Estimated by a model fitted to DFT

ML-estimated HSE06 predicts that the V_Ge-Cu_i pair in zinc-blende SiGe (an ordered alloy) (remark: shallow levels aren't counted) has a location of ε(-1/-2) above the valence band edge of 0.88 eV.